Properties predicted by machine learning (not calculations):

According to ML-r²SCAN, the Ta5B6/InGaAs2 (001) interface has an interface energy of 1.66 J/m^2.